Estimated by a model fitted to DFT

Within ML-estimated DFT-r2SCAN, F migration by the interstitial mechanism in ZnS (F-43m) (zinc-blende, charge -1) is found to have a migration barrier of 1.13 eV.
Within ML-predicted DFT-HSE06, the Zn_Ga–O_i center in β-gallium oxide (C2/m) (remark: shallow levels aren't counted) is found to have an acceptor level (0/−1) below Ec of 2.09 eV.
The v_Zr–Fe_i center in m-zirconia was studied in ML-estimated DFT-HSE06 (remark: shallow levels aren't counted), where its double acceptor level (−1/−2) above Ev equals 2.27 eV.
Within ML-estimated DFT-HSE06, the Re_In–Zn_In center in bixbyite indium oxide (Ia-3) (remark: shallow levels aren't counted) is found to have a double donor level (+2/+1) above Ev of 2.29 eV.
Within estimated DFT-r2SCAN, Ga_i migration in zircon-type ZrSiO4 (charge state +3) is found to have a migration barrier of 0.33 eV.
The Ca_Be–v_Be center in wurtzite beryllium oxide (P63mc) was studied in estimated DFT-HSE06, where its association energy (neutral defects, positive = bound) equals 1.73 eV.
Diffusion of the Zn_Ga-v_Ga complex in wurtzite gallium nitride (charge state -3) was studied in ML-predicted DFT-HSE06, where its migration barrier equals 2.23 eV.
Within estimated DFT-HSE06, the Na_Al–v_As center in cubic aluminum arsenide is found to have an association energy (Na_Al^× + v_As^• ⇌ (Na_Al-v_As)^•, positive = bound) of 2.61 eV.
Within ML-predicted DFT-HSE06, the Ge_Si–Be_i center in β-silicon nitride (P63/m) (remark: shallow levels aren't counted) is found to have a transition level (0/−2) above Ev of 4.97 eV.
Within ML-DFT-HSE06, diffusion of the Ti_Si-v_Si complex in 3C-silicon carbide (charge state +2) is found to have a migration barrier of 6.52 eV.
Within surrogate DFT-HSE06, the Be_Hf–Ti_Hf center in monoclinic hafnium oxide (P21/c) is found to have an association energy (Be_Hf′′ + Ti_Hf^× ⇌ (Be_Hf-Ti_Hf)′′, positive = bound) of 0.32 eV.
The Sb_B–C_i center in zinc-blende boron nitride was studied in surrogate DFT-HSE06, where its association energy (n-type limit, EF = Ec, positive = bound) equals 2.32 eV.
The Se_O–Zn_Hf center in hafnon (hafnium silicate) was studied in ML-estimated DFT-HSE06, where its association energy (Se_O^•••• + Zn_Hf^× ⇌ (Se_O-Zn_Hf)^••••, positive = bound) equals 3.49 eV.
Within ML-predicted DFT-HSE06, Cd on Ga's site next to interstitial O in InGaZnO4 (P2/m) (an ordered alloy) (remark: shallow levels aren't counted) is found to have an acceptor level (0/−1) above Ev of 1.4 eV.
Within estimated DFT-HSE06, the P_O–Sb_Mg center in magnesium oxide (MgO) (Fm-3m) (remark: shallow levels aren't counted) is found to have a double acceptor level (−1/−2) above Ev of 5.94 eV.
The Na_Al–H_i center in theta-alumina was studied in ML-DFT-HSE06 (remark: shallow levels aren't counted), where its donor level (+1/0) below Ec equals 5.88 eV.